Estimates from a network trained on simulations (not first-principles results):

Within ML-r2SCAN meta-GGA, orthorhombic Ga₄Cu₅Sr₂ (011) (Fmmm) is found to have a γ_surf of 1.0 J m-2.